# Values estimated by a neural network for known or invented materials

K3BiP2O8 (P21/m), v_P; ML-r2SCAN with HSE06 band edges (remark: further charges may be stable); donor level (+/0) above Ev 1.66 eV
junction between Al0.125Ga0.875As0.75P0.25 and GaAs on MgS0.5Se0.5(110); ML-HSE06+SOC (remark: this method failed a lab check); barrier height for holes going from Al0.125Ga0.875As0.75P0.25 to GaAs -0.14 eV
amorphous Se-Ge-Sb (29 at.% Ge and 24 at.% Sb, balance Se); an ML model of a learned potential; mass per unit volume 5.00 g/cm³
Hg0.1875Cd0.8125S/In0.625Al0.375P on InP(001); ML-HSE06+SOC (remark: this method failed a lab check); barrier height for electrons going from Hg0.1875Cd0.8125S to In0.625Al0.375P 0.95 eV
IrCr7Y8O24 (P-1); ML-r2SCAN+U; formation enthalpy -3.10 eV/atom
AgCuHgSiSe4 (I-4), B on Si's site, in the growth that favours it most; ML-r2SCAN with HSE06 band edges (remark: further charges may be stable); formation energy with the Fermi level at midgap 0.98 eV
MgLiCsO2 (C2/m); ML-r2SCAN; effective hole mass 5.5 mₑ
Np3Ca3Li2Na4F24 (R3); ML-r2SCAN and HSE06; static εr 8.9
amorphous Al45Ta36Hf19 oxide; ML-r2SCAN with HSE06's shift (remark: a learned potential made the glass; this method failed a lab check); predicted Tauc gap 4.94 eV
junction between NaTaO3 and YScO3 on NdGaO3(001); an ML model of a dielectric-dependent hybrid+SOC (remark: this method failed a lab check); barrier height for electrons going from NaTaO3 to YScO3 2.74 eV
amorphous Ge-Se-Te-Si (26 at.% Se, 24 at.% Te and 14 at.% Si, balance Ge); ML-r2SCAN+D3 (remark: a learned potential made the glass); predicted bandgap without tail states 1.28 eV
Ag2HgSiS4 (Pc), (010) surface; an ML model of the study of adsorption in HSE06 (starting from r2SCAN's structures); HSE06 adsorption energy of S 1.02 eV
Pd36Al2Sc11Mg3Y (P4mm); ML-r2SCAN; formation enthalpy -0.87 eV/atom
2L-SbS2; ML-r2SCAN+rVV10 (remark: this method failed a lab check); work of separation W_sep 0.318 J m⁻²
Ga11Ta3Hf3Ca (P4/mmm); ML-PBEsol; intrinsic resistivity at 300 K 23.2 μΩ-cm
amorphous As20Si24Ge9S47; an ML model of a learned potential; mass per unit volume 2.44 g/cm³
InFe2O4 (I41/a), (211) slab; ML-r2SCAN+rVV10; γ_surf 1.33 J m⁻²
InV7 (Im-3m); ML-r2SCAN; formation enthalpy 0.02 eV/atom
MgGa12Al6 (R-3); ML-r2SCAN+rVV10, quasi-harmonic to first order; αV/3 at 300 K (r2SCAN) 19.6 ×10⁻⁶ K⁻¹
Zr3Au on 6H-SiC(000-1); ML-r2SCAN with HSE06 band edges (remark: this method failed a lab check); n-type Schottky barrier height 0.91 eV
Mg3Sr2O4Cl2 (P1); ML-r2SCAN; effective hole mass 3.9 mₑ
LaCuOSe(101) [P4/nmm]/ZnO(0001)B [P63mc], fit 2; ML-r2SCAN+rVV10 with HSE06 band edges; barrier height for holes going from LaCuOSe to ZnO 1.87 eV
Mo2Mn3Co (R-3m); ML-r2SCAN; predicted band gap 0.00 eV
NaGeO4H3 (R-3); ML-HSE06; predicted band gap 5.91 eV